Approximate values: calculated results with some random noise added.

Evaluating the metastable (2-/3-) defect level above the top of the valence band for a S atom occupying an O lattice site neighboring the Hf vacancy in monoclinic HfO2 (remark: S_O–v_Hf can rearrange into a lower defect) with approximate r2SCAN gives 3.4 eV.
We consider a Zr atom occupying a La lattice site neighboring the H interstitial in hexagonal La2O3 (P-3m1), for which the approximate HSE06 metastable (-/2-) defect level above the top of the valence band is 5.59 eV.
For Cl on Te's site next to Cl on Te's site in ZnTe (F-43m), we find the approximate r2SCAN metastable (2+/+) defect level above the top of the valence band to be 1.22 eV.
As for a Si atom occupying an Y lattice site neighboring the H interstitial in cubic Y2O3, the metastable (0/-) defect level above the top of the valence band with approximate HSE06 comes out at about 5.12 eV.
For C on O's site next to a vacancy of O in monoclinic ZrO2 (P21/c), approximate r2SCAN gives the metastable (+/0) defect level above the top of the valence band as about 1.3 eV.
Density functional theory with approximate r2SCAN puts the metastable (0/-) defect level above the top of the valence band for a Ge atom occupying a La lattice site neighboring a Hf atom occupying a La lattice site in A-La2O3 (remark: the host may rearrange around Ge_La–Hf_La(0)) at about 3.7 eV.
For the metastable (2+/+) defect level above the top of the valence band for a C atom occupying an O lattice site neighboring a Cl atom occupying an O lattice site in monoclinic Ga2O3, the approximate HSE06 value is 1.7 eV.
Property: metastable (0/-) defect level above the top of the valence band; system: Si on Al's site next to Zr on Al's site in alpha-Al2O3 (R-3c); approximate HSE06 value: 7.63 eV.
The table lists the approximate r2SCAN metastable (0/-) defect level above the top of the valence band for a Sc atom occupying a Si lattice site neighboring the F interstitial in 4H-SiC as 0.94 eV.
The approximate r2SCAN data give the metastable (3+/2+) defect level above the top of the valence band for a C atom occupying an O lattice site neighboring a Zr atom occupying a Hf lattice site in HfO2 (Pca21) as about 2.12 eV.
With the approximate r2SCAN functional, the metastable (-/2-) defect level above the top of the valence band for a Ca atom occupying a Hf lattice site neighboring a Zr atom occupying a Hf lattice site in m-HfO2 works out to about -0.03 eV.
For an O interstitial neighboring an O interstitial in InGaZnO4 (P2/m, alloy with ordered site occupancy), the approximate r2SCAN metastable (2+/+) defect level above the top of the valence band is -0.33 eV.
Entry for a P atom occupying a N lattice site neighboring a P atom occupying a N lattice site in wurtzite GaN (P63mc): approximate HSE06 metastable (2+/+) defect level above the top of the valence band = about 0.6 eV.
The approximate r2SCAN result for the metastable (5+/4+) defect level above the top of the valence band of a C atom occupying an O lattice site neighboring an Y atom occupying a Zr lattice site in HfZrO4 (Pc, alloy with ordered site occupancy) (remark: C_O–Y_Zr(+5) has rearranged away from the named sites; C_O–Y_Zr(+5) may not be converged) is about 1.9 eV.
